* HfScN (Cmmm), (100) surface: ML-RPBE DFT (RPBE) adsorption energy for H* -1.1 eV
* Rh3Bi7Ag28TiMg35 (P4/mmm, No. 123): ML-DFT-PBEsol bulk elastic modulus 69 GPa
* orthorhombic MoO3(100) covered by bct In(101): ML-r²SCAN+rVV10 (remark: this method failed a lab check) W_sep 0.8 J/m^2
* Ge14Sb9PtS5 (Pm, No. 6): ML-DFT-PBEsol intrinsic resistivity at 300 K 83 μΩ cm
* Ni(001)/Ca-terminated CaTiO3(010) stack: ML-r²SCAN+rVV10 with HSE06 band edges ΦBn 1.0 eV
* amorphous Y0.9Ti0.1O1.55–GaN interface: ML-r²SCAN with hybrid band edges (remark: a learned potential made the glass; this method failed a lab check) conduction band offset Ec(Y0.9Ti0.1O1.55) − Ec(GaN) 1.5 eV
* amorphous In46Si41Sn13 oxide: ML-r²SCAN+rVV10 (remark: a learned potential made the glass) formation energy per atom (E_form) -2.3 eV/atom
* GdRb3Br3I3 (R3, No. 146): ML-hybrid DFT (HSE06) predicted energy band gap 4.6 eV
* AlZnAsSe(010) slab (Pca2_1, No. 29): ML-DFT (r2SCAN) ionization energy 5.6 eV
* PbSnCa2K4O8 (C2/m, No. 12): ML-r²SCAN+rVV10 predicted energy band gap 2.4 eV
* orthorhombic LaInO3(001) covered by monoclinic Ga2O3(100), lattice match 2: ML-r²SCAN+rVV10 with HSE06 band edges valence band offset Ev(Ga2O3) − Ev(LaInO3) -0.8 eV
* Sn2ThSiO8 (I-42m, No. 121): ML-DFT (r2SCAN) ΔEf -2.6 eV/atom
* melt-quenched amorphous Ti56W44: ML-DFT (r2SCAN) (remark: a learned potential made the glass; the modulus is about 15% above a fully relaxed glass's) E-modulus 123 GPa
* CdHg3S4 (I-42m, No. 121), La_Hg, growth conditions giving the lowest defect formation energy: ML-r²SCAN+rVV10 with HSE06 band edges (remark: further charges may be stable) defect formation energy at mid-gap 0.7 eV
* Ce(001)/baddeleyite-structured ZrO2(001) stack: ML-r²SCAN+rVV10 with HSE06 band edges ΦBn 0.8 eV
* Pr3S2Br5 (Pnma): ML-r²SCAN+rVV10 conduction-band effective mass 2.0 m_e
* Be2Zr14Ba7SiO46 (P-1, No. 2), Zr_Ba: ML-hybrid DFT (HSE06) (remark: further charges may be stable) trap level Et − Ev (+/0) 3.8 eV
* Ti16O31 (Cm, No. 8): ML-r²SCAN+U predicted energy band gap 0.5 eV
* amorphous La73Ba27 oxide: ML-r²SCAN with HSE06's shift (remark: a learned potential made the glass; this method failed a lab check) predicted Tauc gap energy ET 4.5 eV
* NbPtLa2As2O2 (P-4m2, No. 115): ML-DFT (r2SCAN) ΔEf -2.2 eV/atom
* Ti2AlC on AlN(000-1): ML-r²SCAN with HSE06 band edges (remark: this method failed a lab check) ΦBn 0.4 eV
* AlLaS3 (Pnma, No. 62): ML-hybrid DFT (HSE06) high-frequency dielectric constant 6.9
* Sr2GeO3 (P1, No. 1): ML-DFT (r2SCAN) ΔEf -2.5 eV/atom
* Bi2Ca3Sr2Ba9Se18 (P-1, No. 2): ML-r²SCAN+rVV10 hole effective mass 4 m_e
* β-Al0.75In0.25GaO3/β-Al1.5In0.5O3 on β-Al0.5Ga1.5O3(001): an ML model of a dielectric-dependent hybrid + SOC (remark: this method failed a lab check) conduction band offset Ec(β-Al1.5In0.5O3) − Ec(β-Al0.75In0.25GaO3) 0.3 eV
* glassy Se60Sb28S12: ML-r²SCAN with HSE06's shift (remark: a learned potential made the glass; this method failed a lab check) predicted Tauc gap energy ET 1.2 eV
* K2Ba4SrNb9F38 (Cc): ML-DFT (r2SCAN) (remark: without LO-TO splitting) maximum zone-center phonon frequency (no LO-TO splitting) 621 1/cm
* Pb2Cd3P4 (P2_1/c, No. 14), Mg_P, growth conditions giving the lowest defect formation energy: ML-r²SCAN with HSE06 band edges (remark: further charges may be stable) defect formation energy at mid-gap 1.7 eV
* V2PuBaO8 (C2/m, No. 12): ML-G0W0 with spin-orbit coupling predicted energy band gap 3.3 eV
* Sn3Hf (P4_2/mnm, No. 136): ML-DFT (r2SCAN) elastic shear modulus 30 GPa
* Zn4CuPt (C2/m, No. 12): ML-DFT (r2SCAN) ΔEf -0.3 eV/atom
* amorphous Ni71B20P9 oxide: ML-r²SCAN+rVV10 (remark: a learned potential made the glass) formation energy per atom (E_form) -1.9 eV/atom